Machine-learning estimates, not calculations

formula  method  remark  work of separation [J/m²]
I4/mcm CoSn2(101)/P42/ncm AuI(001) stack  ML-r2SCAN+rVV10  this method failed a lab check: work of separation  0.3
P6/mmm NbB2(11-20) on Cmc21 Si2N2O(100)  ML-r2SCAN+rVV10  this method failed a lab check: work of separation  2.5
P42/mnm Ti2N(111)/I-4 ZnGa2Se4(100) stack  ML-r2SCAN+rVV10  this method failed a lab check: work of separation  2
I4/mmm MoSi2(001)/P6222 CrSi2(10-10) stack  ML-r2SCAN+rVV10  this method failed a lab check: work of separation  3.3
P4/mcc TaTe4(100)/Pm-3m SrTiO3(110) stack  ML-r2SCAN+rVV10  this method failed a lab check: work of separation  0.3
P6/mmm YSi2(10-10)/Pm-3m YPt3(100) stack  ML-r2SCAN+rVV10  -  5.3
Fm-3m PbSe(100)/R-3m RbHoSe2(0001) stack  ML-r2SCAN+rVV10  -  0.2
Pnma Rb2ZnCl4(011) on I4/mcm BaTe2(100)  ML-r2SCAN+rVV10  -  0.4